Estimated by a model fitted to DFT

{"formula": "4H-carborundum", "sg": "P63mc, No. 186", "case": "O-Ni pair (O_C–Ni_i)", "xc": "ML-HSE06", "binding energy (positive if they attract) (O_C(0) + Ni_i(0) → O_C–Ni_i(0)) [eV]": 1.32}